# ML estimates for real and hypothetical materials (not calculations)

Formula, Method, Remark, Formation energy relative to the pure elements [eV atom⁻¹]
a-TeTaOx (Te:Ta = 74:26), ML-r²SCAN+rVV10, a learned potential made the glass, -1.65